Machine-learning estimates, not calculations

hexagonal close-packed Os(0001) on a cubic Ge(111) substrate; ML-r²SCAN+rVV10 (remark: this method failed a lab check: work of separation); work of separation: 2.93 J/m2
Pm-3m TmMg(110) on Pnma LaGaO3(100); ML-r²SCAN+rVV10 (remark: this method failed a lab check: work of separation); work of separation: 2.69 J/m2
hexagonal Cd(10-10) on a monoclinic La2Si2O7(001) substrate; ML-r²SCAN+rVV10 (remark: this method failed a lab check: work of separation); work of separation: 0.63 J/m2
cubic SrMg(111) on an orthorhombic Ge2ON2(100) substrate; ML-r²SCAN+rVV10 (remark: this method failed a lab check: work of separation); work of separation: 3.69 J/m2
face-centered cubic Au(111) on a monoclinic Sb2AsS2(20-1) substrate; ML-r²SCAN+rVV10 (remark: this method failed a lab check: work of separation); work of separation: 0.87 J/m2
hexagonal MnTe(10-12) on a trigonal Pr2O2S(01-11) substrate; ML-r²SCAN+rVV10; work of separation: 0.59 J/m2
CrSi2-type NbGe2(10-10) on a B2 TmTl(100) substrate; ML-r²SCAN+rVV10; work of separation: 3.1 J/m2
I4/mmm Pa(110) on C2/m CuAl(10-1); ML-r²SCAN+rVV10; work of separation: 3.05 J/m2
tetragonal Ga2AsP(001) [zincblende (100)] on a defect chalcopyrite ZnAl2Se4(100) substrate; ML-r²SCAN+rVV10; work of separation: 0.78 J/m2
interface between Ce(111) and rock salt-type MgO(110); ML-r²SCAN+rVV10 (remark: this method failed a lab check: a work of adhesion's change between two substrates); work of separation: 2.26 J/m2
cubic LaSn3(110) on a rhombohedral Ga3PO7(11-20) substrate; ML-r²SCAN+rVV10 (remark: this method failed a lab check: work of separation); work of separation: 2.33 J/m2
TaN(11-20) (P-6m2) on a cubic Nb3Sn(111) substrate; ML-r²SCAN+rVV10; work of separation: 3.71 J/m2
hexagonal Re(0001) on a cubic TiIr3(111) substrate; ML-r²SCAN+rVV10; work of separation: 6.37 J/m2
Pm-3m HoHg(100) on R-3c Cr2O3(01-12); ML-r²SCAN+rVV10 (remark: this method failed a lab check: work of separation); work of separation: 3.2 J/m2
B1 ThSe(100) on a β-BiF3(010) substrate; ML-r²SCAN+rVV10 (remark: this method failed a lab check: work of separation); work of separation: 1.4 J/m2
cubic Fe(100) on a 3R-CuCrO2(01-12) substrate; ML-r²SCAN+rVV10 (remark: this method failed a lab check: work of separation); work of separation: 1.74 J/m2